Surrogate-model predictions

| crystal | functional | remark | work of separation [J m⁻²] |
|---|---|---|---|
| TiAl (110)/TlInTe2 (211) junction | ML-r²SCAN+rVV10 | this method failed a lab check: work of separation | 1.3 |